A fitted model's guesses for possibly hypothetical materials (not calculations).

ML-r²SCAN+rVV10 run on I4/mmm VNi3(001) on P63/mmc Na3P(0001) (remark: this method failed a lab check) finished: work of separation per unit area = 1.36 J/m²
ML-r²SCAN+rVV10 run on Fm-3m ScAs (100) with a Fm-3m LiBr (100) overlayer (remark: this method failed a lab check) finished: work of separation per unit area = 0.54 J/m²
ML-r²SCAN+rVV10 run on Pnma SrZnO2(001) on P-3m1 CaMg2Bi2(0001) (remark: this method failed a lab check) finished: work of separation per unit area = 1.16 J/m²
ML-r²SCAN+rVV10 run on P-3m1 CaMg2Bi2 (0001) with a Fm-3m Ag (110) overlayer (remark: this method failed a lab check) finished: work of separation per unit area = 1.31 J/m²
ML-r²SCAN+rVV10 run on P6_3/mmc V2GaC (0001) with a Pm-3m CuAu3 (110) overlayer, coincidence cell 2 (remark: this method failed a lab check) finished: work of separation per unit area = 4.16 J/m²
ML-r²SCAN+rVV10 run on P6_3/mmc MoSe2 (0001) with a Fm-3m GeTe (100) overlayer, coincidence cell 2 (remark: this method failed a lab check) finished: work of separation per unit area = 0.36 J/m²
ML-r²SCAN+rVV10 run on Imma BaPbO3 (001) with a P2_13 FeSi (110) overlayer, coincidence cell 3 (remark: this method failed a lab check) finished: work of separation per unit area = 3.80 J/m²
ML-r²SCAN+rVV10 run on Pbcn CaB2O4 (101) with a R-3m KErS2 (10-11) overlayer (remark: this method failed a lab check) finished: work of separation per unit area = 0.64 J/m²
ML-r²SCAN+rVV10 run on Cmcm TiSi2(010) on I41/amd Mo2N(001) (remark: this method failed a lab check) finished: work of separation per unit area = 3.49 J/m²
ML-r²SCAN+rVV10 run on F-43m GaSb(110) on Pm-3m PbTiO3(100) (remark: this method failed a lab check) finished: work of separation per unit area = 0.47 J/m²
ML-r²SCAN+rVV10 run on Immm CsS (010) with a Fd-3m Si (110) overlayer (remark: this method failed a lab check) finished: work of separation per unit area = 1.05 J/m²
ML-r²SCAN+rVV10 run on P6/mmm AlB2(10-11) on I-42d CuBS2(110) (remark: this method failed a lab check) finished: work of separation per unit area = 0.88 J/m²
ML-r²SCAN+rVV10 run on F-43m ZnS (110) with a Fm-3m ScSe (100) overlayer (remark: this method failed a lab check) finished: work of separation per unit area = 0.67 J/m²
ML-r²SCAN+rVV10 run on P4_2/n Ag4SiO4 (101) with a Pm-3m Ba3SnO (110) overlayer (remark: this method failed a lab check) finished: work of separation per unit area = 2.21 J/m²
ML-r²SCAN+rVV10 run on P2_1/c La2Si2O7 (011) with an Ibam Ba2ZnAs2 (110) overlayer (remark: this method failed a lab check) finished: work of separation per unit area = 1.07 J/m²
ML-r²SCAN+rVV10 run on Pm-3m KMgF3(110) on R3m GeTe(11-20) (remark: this method failed a lab check) finished: work of separation per unit area = 0.31 J/m²